a Sn(110)/TiC(100) junction was studied in ML-r²SCAN+rVV10 (remark: this method failed a lab check), where its work of separation equals 1.41 J/m².
a BaF2(110)/TiNiSn(110) junction was studied in ML-r²SCAN+rVV10 (remark: this method failed a lab check), where its work of separation equals 1.08 J/m².